| formula | symmetry | system | theory | remark | transition level above valence band (+1/0) [eV] |
|---|---|---|---|---|---|
| tetragonal AgCuCdSiS$_4$ | I$\bar{4}$ | vanadium on the copper site | ML-DFT-HSE06 | further charges may be stable | 2.01 |